Surrogate-model predictions for possibly hypothetical materials:

At the ML-HSE level, CH4LiN3 [P21/c] shows an electronic polarisability of 6.15 Å³ per formula unit.